Q: What does ML-r2SCAN+rVV10 give for amorphous La30Ta27Ti24Nb19 oxide (remark: a learned potential made the glass)?
A: The formation energy relative to the pure elements is -3.32 eV atom⁻¹.

Task: estimate the ML-r2SCAN+rVV10 with HSE06 band edges result for Zn(0001) on TiO2-ended SrTiO3(001) (cubic perovskite structure).
Answer: φ_Bn 0.25 eV